Calculated results with some random noise added

We ran approximate HSE06 on a nearest-neighbor pair of Si substituting for B and O substituting for N in BN (F-43m) and found that its binding energy in the neutral charge state is 1.99 eV.
We ran approximate HSE06 on In substituting for Hf as a nearest neighbour of In at a site normally held by Hf in monoclinic HfO2 and found that its binding energy (positive if they attract) (between neutral defects) is 1.44 eV.
When Y on Al's site next to Y on Al's site in α-Al2O3 (R-3c) is calculated with approximate HSE06, the fixed-charge binding energy for Y_Al(0) + Y_Al(0) + e⁻ → Y_Al–Y_Al(-1) is 0 eV.
We ran approximate HSE06 on a single Si atom replacing In and the Hf-on-In substitution side by side in bixbyite In2O3 (Ia-3) and found that its neutral complex dissociation energy is 0.04 eV.